compound  theory  remark  formation energy per atom (E_form) [eV atom⁻¹]
amorphous Zr0.66Ba0.34O1.66  ML-r2SCAN+rVV10  a learned potential made the glass  -3.5
amorphous Mo0.58Si0.42  ML-DFT-r2SCAN  a learned potential made the glass  -0.1
amorphous Ge0.44Sb0.29Te0.27  ML-r2SCAN+rVV10  a learned potential made the glass  0.1
amorphous Co0.62B0.38  ML-DFT-r2SCAN  a learned potential made the glass  0.0